Crystal	Space group	Theory	Largest thickness coupling k2 [%]
Cu6NbVS8	P-4m2	ML-r2SCAN	0.32
AlTe	P-6m2	ML-r2SCAN+rVV10 and r2SCAN	0.10
MgNbRuIn	#216	ML-r2SCAN	0.62
Y2SO6	#121	ML-r2SCAN	2.24